Machine-learning estimates, not calculations

o-hafnium(IV) oxide [#29], complex formed by B on the Hf site and a native O interstitial | ML-predicted HSE | pairing energy (B_Hf^{0} + O_i^{0} ⇌ (B_Hf-O_i)^{0}, energy cost of separating the pair) 1.36 eV
wurtzite zinc monoxide [#186], complex formed by Al on the Zn site and an interstitial N atom | ML-estimated HSE (remark: shallow levels aren't counted) | (2+/+) defect level above the top of the valence band 0.35 eV
B3 aluminium arsenide, complex formed by P on the Al site and an interstitial vanadium atom | ML-HSE | pairing energy (P_Al^{0} + vanadium_i^{0} ⇌ (P_Al-vanadium_i)^{0}, energy cost of separating the pair) 1.03 eV
yttrium sesquioxide [#206], B hopping between interstitial positions, bixbyite, charge state +3 | ML-estimated r²SCAN | migration barrier 2.02 eV
indium gallium zinc oxide [#10], complex formed by Re on the In site and Si on the In site, atomically ordered alloy | surrogate HSE | pairing energy (Re_In^{+} + Si_In^{+} ⇌ (Re_In-Si_In)^{2+}, energy cost of separating the pair) -0.11 eV
alpha-SnO [P4/nmm], F on O's site next to interstitial Co | ML-HSE (remark: shallow levels aren't counted) | (3+/2+) defect level above the top of the valence band 0.05 eV
alpha-quartz GeO2 [P3121], Al on Ge's site next to interstitial C | surrogate HSE | pairing energy (Fermi level at the host's own trapped hole's level, energy cost of separating the pair) 0.8 eV
β-gallium sesquioxide, complex formed by Br on the O site and an interstitial Cu atom | ML-estimated HSE | pairing energy (Br_O^{+} + Cu_i^{2+} ⇌ (Br_O-Cu_i)^{3+}, energy cost of separating the pair) -0.64 eV
ordered Si0.5Ge0.5 [#216], Ba hopping between interstitial positions, ordered zinc-blende, charge state +2 | ML-r²SCAN | migration barrier 1.65 eV
cubic scandium sesquioxide, complex formed by Be on the Sc site and an interstitial C atom | surrogate HSE (remark: shallow levels aren't counted) | (+/0) defect level above the top of the valence band 3.62 eV
HfZrO4 [Pc], Ga on Hf's site next to interstitial Fe, an ordered alloy | surrogate HSE (remark: shallow levels aren't counted) | (3+/2+) defect level above the top of the valence band 1.24 eV
β-Si3N4 [P63/m], Sr on Si's site next to Zn on Si's site | ML-estimated HSE | pairing energy (Sr_Si^{0} + Zn_Si^{2-} ⇌ (Sr_Si-Zn_Si)^{2-}, energy cost of separating the pair) 0.79 eV
CaF2 [Fm-3m], Ta migration by the vacancy mechanism, fluorite-type, on Ca's site, paired with a vacancy of Ca, charge -2 | surrogate HSE | migration barrier 2.62 eV
monoclinic zirconium(IV) oxide [#14], complex formed by S on the O site and an interstitial F atom | ML-HSE | pairing energy (S_O^{6+} + F_i^{-} ⇌ (S_O-F_i)^{5+}, energy cost of separating the pair) 2.56 eV
alpha-Al2O3 [R-3c], C on Al's site next to interstitial Al | ML-predicted HSE | pairing energy (neutral defects, energy cost of separating the pair) 9.74 eV
zinc-blende gallium monophosphide [#216], complex formed by Re on the Ga site and an interstitial Li atom | ML-estimated HSE (remark: shallow levels aren't counted) | (2+/+) defect level above the top of the valence band 0.54 eV
h-BN [P63/mmc], C on B's site next to interstitial Ni | surrogate HSE | pairing energy (neutral defects, energy cost of separating the pair) 1.02 eV
3C-SiC [F-43m], Bi on C's site next to O on C's site | estimated HSE (remark: shallow levels aren't counted) | (+/0) defect level above the top of the valence band 2.07 eV
elemental silicon-I, complex formed by substitutional Ag and an interstitial Cu atom | surrogate HSE | pairing energy (Ag_Si^{0} + Cu_i^{+} ⇌ (Ag_Si-Cu_i)^{+}, energy cost of separating the pair) 0.61 eV
titanium disilicide [#70], diffusion of the S_Ti-V_Ti complex, C54 | ML-predicted r²SCAN | migration barrier 4.05 eV
rutile tin(IV) oxide [#136], complex formed by Al on the Sn site and C on the O site | surrogate HSE | pairing energy (neutral defects, energy cost of separating the pair) 3.44 eV
wurtzite GaN [P63mc], Y on Ga's site next to a vacancy of Ga | ML-HSE (remark: shallow levels aren't counted) | (-/2-) defect level below the bottom of the conduction band 1.4 eV
2H-tungsten(IV) sulfide, complex formed by a W-site vacancy and an interstitial O atom | ML-predicted HSE (remark: shallow levels aren't counted) | (-/2-) defect level above the top of the valence band 0.88 eV
2H-tungsten(IV) selenide, complex formed by an interstitial Cl atom and an interstitial Co atom | ML-estimated HSE | pairing energy (Fermi energy at the conduction band edge, energy cost of separating the pair) 0.65 eV